{"compound": "a-La2Si2O7 on top of Si", "method": "ML-r2SCAN with hybrid band edges", "remark": "a learned potential made the glass; this method failed a lab check", "electron barrier [eV]": 2.41}
{"compound": "amorphous hafnium silicon niobium oxide (Hf0.66Si0.25Nb0.09O2.045)", "method": "ML-r2SCAN", "remark": "a learned potential made the glass", "static dielectric constant": 14.1}
{"compound": "SrTiO3/LaSc0.75Al0.25O3 interface on SrTiO3(001)", "method": "an ML model of a dielectric-dependent hybrid with spin–orbit coupling", "remark": "this method failed a lab check", "hole barrier from the first layer into the second [eV]": 0.24}
{"compound": "N35 Ti29", "space_group": "I4/m, no. 87", "method": "ML-PBEsol", "bulk modulus [GPa]": 260}
{"compound": "ordered Hf0.75Ti0.25ZnN2", "space_group": "P1, no. 1", "system": "(010) slab", "method": "ML-r2SCAN", "surface energy [J/m2]": 1.59}
{"compound": "Ge7 Te24 Zr5", "space_group": "P2, no. 3", "method": "ML-r2SCAN", "mean electron effective mass [m_e]": 0.72}
{"compound": "amorphous titanium scandium phosphorus oxide (Ti0.68Sc0.27P0.05O1.89)", "method": "ML-r2SCAN+rVV10", "remark": "a learned potential made the glass", "Young's modulus [GPa]": 121}
{"compound": "GaAs/GaP interface on Zn0.625Cd0.375S0.125Se0.875(110)", "method": "ML-HSE06 with spin–orbit coupling", "remark": "this method failed a lab check", "hole barrier from the first layer into the second [eV]": 0.31}
{"compound": "Na2 O4 Rb1 Sn1", "space_group": "I-42m, no. 121", "method": "ML-r2SCAN+U", "mean electron effective mass [m_e]": 2.9}
{"compound": "Mo(110)–1L-phosphorene interface", "method": "ML-r2SCAN+rVV10 with HSE06 band edges", "remark": "this method failed a lab check", "electron barrier [eV]": 0.61}
{"compound": "Ba3 C6 Ca4 N6 O18 Zr4", "space_group": "P-1, no. 2", "method": "ML-r2SCAN+D4", "shear modulus [GPa]": 38.5}
{"compound": "As1 Ir1 P1 Si3", "space_group": "P21, no. 4", "method": "ML-r2SCAN", "shear modulus [GPa]": 83}
{"compound": "Ge2 O1 Zr6", "space_group": "P4/mnc, no. 128", "system": "(103) slab", "method": "ML-r2SCAN", "surface energy [J/m2]": 1.77}
{"compound": "ordered CaSi0.5Ge1.5O5", "space_group": "R-3c, no. 167", "method": "ML-HSE06", "electronic permittivity": 3.27}
{"compound": "As1 P4 Tm1", "space_group": "P21/m, no. 11", "method": "ML-r2SCAN", "hole mass [m_e]": 0.66}
{"compound": "Ge1 O8 Zr3", "space_group": "I-42m, no. 121", "system": "substitutional Sn impurity at the Zr site (Sn_Zr)", "method": "ML-r2SCAN with HSE06 band edges", "remark": "further charges may be stable", "transition level above valence band (0/-1) [eV]": 4.47}